According to ML-DFT (r2SCAN), W2Y4Mo in P-1 has an average interband ε₂ between 800 and 2500 nm of 37.1.
According to ML-DFT (r2SCAN), Sr6CdSi9Ag6Ge12 in P-4m2 has an average interband ε₂ between 800 and 2500 nm of 22.6.
According to ML-DFT (r2SCAN), CuPd2Se2 in Ibam, no. 72 has an average interband ε₂ between 800 and 2500 nm of 36.1.
At the ML-DFT (r2SCAN) level, Sc2Lu4ZnGa in R-3m, no. 166 shows an average interband ε₂ between 800 and 2500 nm of 29.3.
At the ML-DFT (r2SCAN) level, Ca2CoYB in P4/mmm shows an average interband ε₂ between 800 and 2500 nm of 27.0.
According to ML-DFT (r2SCAN), La5OBr4 in Immm, no. 71 has an average interband ε₂ between 800 and 2500 nm of 20.3.
According to ML-DFT (r2SCAN), ScCr2B2 in I4/mmm, no. 139 has an average interband ε₂ between 800 and 2500 nm of 30.0.
At the ML-DFT (r2SCAN) level, Ca2MgNi25Sn2P9 in P-3, no. 147 shows an average interband ε₂ between 800 and 2500 nm of 41.8.
At the ML-DFT (r2SCAN) level, La6Ni6Ag2Rh in Immm, no. 71 shows an average interband ε₂ between 800 and 2500 nm of 37.0.
According to ML-DFT (r2SCAN), Zn2In8Ga in C2/m has an average interband ε₂ between 800 and 2500 nm of 83.4.
At the ML-DFT (r2SCAN) level, Sr2Ag3In4Cu in P-4m2, no. 115 shows an average interband ε₂ between 800 and 2500 nm of 30.9.
At the ML-DFT (r2SCAN) level, YPbS in P213 shows an average interband ε₂ between 800 and 2500 nm of 16.0.
According to ML-DFT (r2SCAN), La3Pd2Ag2 in Immm, no. 71 has an average interband ε₂ between 800 and 2500 nm of 36.0.
According to ML-DFT (r2SCAN), CaAg4P3 in P4/mmm, no. 123 has an average interband ε₂ between 800 and 2500 nm of 10.3.
At the ML-DFT (r2SCAN) level, La4AlIn12 in Im-3m, no. 229 shows an average interband ε₂ between 800 and 2500 nm of 57.6.
At the ML-DFT (r2SCAN) level, CaLaMgZn in P4mm shows an average interband ε₂ between 800 and 2500 nm of 39.6.
At the ML-DFT (r2SCAN) level, CsIr2Si2 in I4/mmm shows an average interband ε₂ between 800 and 2500 nm of 7.7.
At the ML-DFT (r2SCAN) level, Y2GaSn2 in Ibam shows an average interband ε₂ between 800 and 2500 nm of 30.5.
At the ML-DFT (r2SCAN) level, La2Zn2GeSi in Pmmn shows an average interband ε₂ between 800 and 2500 nm of 17.8.
According to ML-DFT (r2SCAN), RhPd6Ti in P4/mmm, no. 123 has an average interband ε₂ between 800 and 2500 nm of 56.8.
At the ML-DFT (r2SCAN) level, Ra4ONF2 in P2/m shows an average interband ε₂ between 800 and 2500 nm of 0.3.
According to ML-DFT (r2SCAN), Ca3Ni2TeP5 in P4/nmm has an average interband ε₂ between 800 and 2500 nm of 19.6.
According to ML-DFT (r2SCAN), TaNb2W2Au4 in Cmmm has an average interband ε₂ between 800 and 2500 nm of 40.8.
According to ML-DFT (r2SCAN), Ca2Cu5Rh5 in Pmmm, no. 47 has an average interband ε₂ between 800 and 2500 nm of 50.7.
According to ML-r2SCAN+rVV10, Ta9MnGa2Te8Se16 in P4/mmm, no. 123 has an average interband ε₂ between 800 and 2500 nm of 6.9.
According to ML-DFT (r2SCAN), Y4Ga2S in R-3m, no. 166 has an average interband ε₂ between 800 and 2500 nm of 28.3.
According to ML-r2SCAN+U, MgNi2Mn3O8 in R-3m, no. 166 has an average interband ε₂ between 800 and 2500 nm of 3.7.
According to ML-DFT (r2SCAN), ZrMg3 in I4/mmm, no. 139 has an average interband ε₂ between 800 and 2500 nm of 32.1.
At the ML-DFT (r2SCAN) level, Ca18Al10Ga5Ag3 in P3m1, no. 156 shows an average interband ε₂ between 800 and 2500 nm of 35.8.
At the ML-DFT (r2SCAN) level, InGaRhO4 in Imma, no. 74 shows an average interband ε₂ between 800 and 2500 nm of 3.0.
At the ML-DFT (r2SCAN) level, La3AgRh12 in P4/mmm, no. 123 shows an average interband ε₂ between 800 and 2500 nm of 56.0.
At the ML-DFT (r2SCAN) level, Sr7Zr7Al8Pt2 in P-6m2, no. 187 shows an average interband ε₂ between 800 and 2500 nm of 31.7.